Values estimated by a neural network for known or invented materials

Calculations on the Hg0.0625Zn0.6875Cd0.25Se/InP interface (substrate: GaAs(001)) with ML-HSE06 with spin–orbit coupling (remark: this method failed a lab check) yield a hole barrier from Hg0.0625Zn0.6875Cd0.25Se into InP of -0.36 eV.

With ML-HSE06 with spin–orbit coupling, we obtain for the InAs0.4375P0.5625/In0.1875Al0.0625Ga0.75As interface (substrate: GaAs(001)) (remark: this method failed a lab check) a hole barrier from InAs0.4375P0.5625 into In0.1875Al0.0625Ga0.75As of -0.02 eV.

Calculations on the In0.875Al0.125As/In0.125Ga0.875Sb interface (substrate: InP(001)) with ML-HSE06 with spin–orbit coupling (remark: this method failed a lab check) yield a hole barrier from In0.875Al0.125As into In0.125Ga0.875Sb of -0.87 eV.

Calculations on the AlAs0.0625Sb0.9375/In0.5Al0.5Sb interface (substrate: InP(001)) with ML-HSE06 with spin–orbit coupling (remark: this method failed a lab check) yield a hole barrier from AlAs0.0625Sb0.9375 into In0.5Al0.5Sb of -0.41 eV.

With ML-HSE06 with spin–orbit coupling, we obtain for the In0.125Ga0.875As0.5625Sb0.4375/Al0.25Ga0.75As0.5Sb0.5 interface (substrate: In0.5Al0.5P(110)) (remark: this method failed a lab check) a hole barrier from In0.125Ga0.875As0.5625Sb0.4375 into Al0.25Ga0.75As0.5Sb0.5 of 0.13 eV.

With ML-HSE06 with spin–orbit coupling, we obtain for the In0.375Ga0.625As0.6875Sb0.3125/In0.875Al0.125P interface (substrate: In0.325Ga0.675As(110)) (remark: this method failed a lab check) a hole barrier from In0.375Ga0.625As0.6875Sb0.3125 into In0.875Al0.125P of 0.97 eV.

With ML-HSE06 with spin–orbit coupling, we obtain for the InAs/MgSe interface (substrate: InP(001)) (remark: this method failed a lab check) a hole barrier from InAs into MgSe of 1.93 eV.

Calculations on In0.4375Al0.5625As/GaSb on InP(001) with ML-HSE06 with spin–orbit coupling (remark: this method failed a lab check) yield a hole barrier from In0.4375Al0.5625As into GaSb of -1.16 eV.

With ML-HSE06 with spin–orbit coupling, we obtain for the Cd0.875Mg0.125S0.9375Te0.0625/Cd0.5625Mg0.4375S interface (substrate: GaAs(001)) (remark: this method failed a lab check) a hole barrier from Cd0.875Mg0.125S0.9375Te0.0625 into Cd0.5625Mg0.4375S of 0.65 eV.

With ML-HSE06 with spin–orbit coupling, we obtain for the Si0.9375Sn0.0625/Al0.6875Ga0.3125As interface (substrate: GaAs(110)) (remark: this method failed a lab check) a hole barrier from Si0.9375Sn0.0625 into Al0.6875Ga0.3125As of 0.41 eV.

Calculations on the In0.625Al0.375As0.3125P0.6875/In0.125Ga0.875As interface (substrate: In0.125Al0.875As(001)) with ML-HSE06 with spin–orbit coupling (remark: this method failed a lab check) yield a hole barrier from In0.625Al0.375As0.3125P0.6875 into In0.125Ga0.875As of -0.45 eV.

With ML-HSE06 with spin–orbit coupling, we obtain for Si0.09375Ge0.90625/Hg0.25Mg0.75S on InP(001) (remark: this method failed a lab check) a hole barrier from Si0.09375Ge0.90625 into Hg0.25Mg0.75S of 2.15 eV.

With ML-HSE06 with spin–orbit coupling, we obtain for the In0.0625Ga0.9375As0.5625Sb0.4375/Ge interface (substrate: Si0.78125Ge0.21875(001)) (remark: this method failed a lab check) a hole barrier from In0.0625Ga0.9375As0.5625Sb0.4375 into Ge of 0.01 eV.

Calculations on the In0.875Ga0.125As/Al0.3125Ga0.6875As interface (substrate: InAs(001)) with ML-HSE06 with spin–orbit coupling (remark: this method failed a lab check) yield a hole barrier from In0.875Ga0.125As into Al0.3125Ga0.6875As of -0.14 eV.

Calculations on the AlAs0.75Sb0.25/AlAs0.75P0.25 interface (substrate: AlAs0.75Sb0.25(001)) with ML-HSE06 with spin–orbit coupling (remark: this method failed a lab check) yield a hole barrier from AlAs0.75Sb0.25 into AlAs0.75P0.25 of 0.34 eV.

Calculations on Al0.6875Ga0.3125As0.6875P0.3125/Hg0.625Zn0.375Se on GaAs(001) with ML-HSE06 with spin–orbit coupling (remark: this method failed a lab check) yield a hole barrier from Al0.6875Ga0.3125As0.6875P0.3125 into Hg0.625Zn0.375Se of -0.20 eV.

Calculations on the Zn0.75Mg0.25Se/In0.4375Al0.375Ga0.1875As interface (substrate: Si0.5Ge0.5(001)) with ML-HSE06 with spin–orbit coupling (remark: this method failed a lab check) yield a hole barrier from Zn0.75Mg0.25Se into In0.4375Al0.375Ga0.1875As of -1.06 eV.

With ML-HSE06 with spin–orbit coupling, we obtain for the Si0.65625Ge0.21875Sn0.125/Si0.875Sn0.125 interface (substrate: Si(001)) (remark: this method failed a lab check) a hole barrier from Si0.65625Ge0.21875Sn0.125 into Si0.875Sn0.125 of 0.17 eV.

Calculations on the GaP/AlAs0.0625P0.9375 interface (substrate: In0.3125Ga0.6875P(001)) with ML-HSE06 with spin–orbit coupling (remark: this method failed a lab check) yield a hole barrier from GaP into AlAs0.0625P0.9375 of 0.58 eV.

Calculations on the In0.5Ga0.5P/In0.5625Ga0.4375As interface (substrate: InAs(001)) with ML-HSE06 with spin–orbit coupling (remark: this method failed a lab check) yield a hole barrier from In0.5Ga0.5P into In0.5625Ga0.4375As of -0.17 eV.

With ML-HSE06 with spin–orbit coupling, we obtain for the Ge/In0.375Ga0.625As0.5625Sb0.4375 interface (substrate: In0.75Al0.25As(110)) (remark: this method failed a lab check) a hole barrier from Ge into In0.375Ga0.625As0.5625Sb0.4375 of 0.32 eV.

Calculations on the GaSb/In0.1875Al0.8125As0.1875Sb0.8125 interface (substrate: AlP0.3125Sb0.6875(110)) with ML-HSE06 with spin–orbit coupling (remark: this method failed a lab check) yield a hole barrier from GaSb into In0.1875Al0.8125As0.1875Sb0.8125 of 0.45 eV.

With ML-HSE06 with spin–orbit coupling, we obtain for the Al0.625Ga0.375N/In0.1875Al0.6875Ga0.125N interface (substrate: GaN(0001)) (remark: this method failed a lab check) a hole barrier from Al0.625Ga0.375N into In0.1875Al0.6875Ga0.125N of -0.11 eV.

With ML-HSE06 with spin–orbit coupling, we obtain for the AlAs0.5Sb0.5/Hg0.5Cd0.5S0.9375Se0.0625 interface (substrate: GaSb(110)) (remark: this method failed a lab check) a hole barrier from AlAs0.5Sb0.5 into Hg0.5Cd0.5S0.9375Se0.0625 of 0.89 eV.